- La2Ni3GeSi4 in P-4m2: ML-DFT (r2SCAN) root-mean-square Fermi velocity 5.26 ×10⁵ m/s
- Ca<sub>2</sub>CuGa<sub>3</sub> in Pmm2: ML-DFT (r2SCAN) root-mean-square Fermi velocity 7.41 ×10⁵ m/s
- GePd<sub>6</sub>Cu in P4/mmm: ML-DFT (r2SCAN) root-mean-square Fermi velocity 3.74 ×10⁵ m/s
- SrIn12Pt5 in P4/mmm: ML-DFT (r2SCAN) root-mean-square Fermi velocity 7.12 ×10⁵ m/s
- TeTi5S10 in P-1: ML-DFT (r2SCAN) root-mean-square Fermi velocity 2.92 ×10⁵ m/s
- Fe<sub>3</sub>Co<sub>2</sub>Pd<sub>9</sub>Pt<sub>6</sub> in P4/mmm: ML-DFT (r2SCAN) root-mean-square Fermi velocity 4.68 ×10⁵ m/s
- Y<sub>4</sub>AuZn<sub>3</sub> in P4/mmm: ML-DFT (r2SCAN) root-mean-square Fermi velocity 3.94 ×10⁵ m/s
- La<sub>3</sub>PdNi<sub>3</sub> in C2/m: ML-DFT (r2SCAN) root-mean-square Fermi velocity 2.81 ×10⁵ m/s